Neural-network predictions (not simulated directly)

Au1 S3 Th4 [I4/mmm, tetragonal] / ML-r²SCAN+rVV10 / bulk modulus B 118 GPa
amorphous Si64Al25Sr11 oxide / ML-r²SCAN+rVV10 (remark: a learned potential made the glass) / density (d) 2.65 g/cm^3
ErGa3/SiGe (001) interface / ML-r²SCAN with HSE06 band edges (remark: this method failed a lab check; 4f levels left out) / n-type barrier height 0.39 eV
Mn1 O6 Ti2 [Pnnm, orthorhombic] / ML-DFT-r2SCAN / bulk modulus B 216 GPa